Machine-learning estimates, not calculations

According to ML-predicted r2SCAN+rVV10, V(110)/TiSi₂(010) (Cmcm) has an interface separation energy of 5.1 J/m^2.
At the ML-predicted r2SCAN+rVV10 level, Pb(001) on SiO2(100) (rutile structure) (remark: this method failed a lab check: a work of adhesion's change between two substrates) shows a work of interfacial separation per unit area of 0.3 J/m^2.
At the ML-predicted r2SCAN+rVV10 level, Cmcm Y3Ge4(001) on I41/a CaMoO4(101) (remark: this method failed a lab check: work of separation) shows an interface separation energy of 1.1 J/m^2.
At the ML-predicted r2SCAN+rVV10 level, MoB₂(101̄1)/WSi₂(001) shows an interface separation energy of 3.9 J/m^2.
According to ML-predicted r2SCAN+rVV10, Hf₂Ge(211)/V(100) has an interface separation energy of 3.8 J/m^2.
At the ML-predicted r2SCAN+rVV10 level, Sn(110)/Bi₄Se₃(0001) shows an interface separation energy of 0.5 J/m^2.
At the ML-predicted r2SCAN+rVV10 level, V₃Si(100)/WC(101̄0) shows an interface separation energy of 5 J/m^2.
According to ML-predicted r2SCAN+rVV10, ErMg(110)/La₂O₂Te(103) (remark: this method failed a lab check: work of separation) has an interface separation energy of 1.3 J/m^2.
At the ML-predicted r2SCAN+rVV10 level, Fddd TiSi2(001) on P6/mmm YCo5(11-21) shows an interface separation energy of 4 J/m^2.
At the ML-predicted r2SCAN+rVV10 level, Ir(110)/SnSb₂Te₄(0001) (remark: this method failed a lab check: work of separation) shows an interface separation energy of 2.4 J/m^2.
According to ML-predicted r2SCAN+rVV10, V(100)/PdGa(100) has an interface separation energy of 3.5 J/m^2.
According to ML-predicted r2SCAN+rVV10, YNi₂(110)/Y₂C₃(110) has an interface separation energy of 2.8 J/m^2.
According to ML-predicted r2SCAN+rVV10, Pt₃Si(110)/FeP₂(010) (remark: this method failed a lab check: work of separation) has an interface separation energy of 3.2 J/m^2.
According to ML-predicted r2SCAN+rVV10, P6/mmm LaGa2(10-12) on Pm-3m CsPbBr3(100) (remark: this method failed a lab check: work of separation) has an interface separation energy of 1.3 J/m^2.
At the ML-predicted r2SCAN+rVV10 level, GaP(110)/NaMgF₃(001) shows an interface separation energy of 0.8 J/m^2.
At the ML-predicted r2SCAN+rVV10 level, BaMg₂As₂(0001)/TlCl(100) shows an interface separation energy of 0.4 J/m^2.